# A fitted model's guesses

ML-r2SCAN with HSE06 band edges gives a Zn vacancy in wurtzite-stannite Ag2ZnGeS4 (optimal growth conditions for forming the defect) (remark: further charges may be stable) a formation energy with the Fermi level at midgap of 0.7 eV.
ML-r2SCAN+rVV10 with HSE06 band edges predicts that Be on the Sr site in trigonal strontium beryllium antimonide (SrBe2Sb2) (P-3m1, #164) (optimal growth conditions for forming the defect) (remark: further charges may be stable) has a formation energy with the Fermi level at midgap of 1.3 eV.